Co2Al (101) in #62 was studied in ML-GGA-PBEsol, where its surface energy σ equals 2.54 J/m^2.
BeGaAlO4 (110) in #74 was studied in ML-r²SCAN+U, where its surface energy σ equals 1.56 J/m^2.
GeRuO4 (120) in #18 was studied in ML-r²SCAN+rVV10, where its surface energy σ equals 1.77 J/m^2.
SAl12 (100) in #139 was studied in ML-r²SCAN, where its surface energy σ equals 0.81 J/m^2.
La2ZnO4 (210) in #62 was studied in ML-r²SCAN, where its surface energy σ equals 0.76 J/m^2.
Within ML-r²SCAN, the (310) surface of Sr2CuUO6 in I4/m is found to have a surface energy σ of 0.93 J/m^2.
Er2Zr3Ga4 (30-2) in #14 was studied in ML-r²SCAN, where its surface energy σ equals 1.64 J/m^2.
The (100) surface of Na6BeI8 in Fm-3m was studied in ML-r²SCAN, where its surface energy σ equals 0.10 J/m^2.
ZrThO4 (100) in #123 was studied in ML-GGA-PBEsol, where its surface energy σ equals 1.14 J/m^2.
The (210) surface of Sc5CoGa2 in Pbam was studied in ML-r²SCAN, where its surface energy σ equals 1.36 J/m^2.
Ni2FeSi (211) in #225 was studied in ML-r²SCAN, where its surface energy σ equals 2.03 J/m^2.
Within ML-r²SCAN+rVV10, cadmium gallium selenide (100) in #82 is found to have a surface energy σ of 0.64 J/m^2.